# Approximate values from a learned model (not first-principles results)

Formula; Theory; Remark; Predicted band gap energy by the Tauc method [eV]
Si18.9W8.7P2.4O70 glass; ML-r²SCAN with HSE06's shift; "a learned potential made the glass; this method failed a lab check"; 4.47
amorphous Ga37Ti36Nb27 oxide; ML-r²SCAN with HSE06's shift; "a learned potential made the glass; this method failed a lab check"; 4.23